Surrogate-model predictions

monoclinic HfO2, empty O lattice site and the N_i defect on neighbouring sites by ML-estimated HSE06 (remark: shallow levels aren't counted) → transition level above valence band (+3/+1) 1.59 eV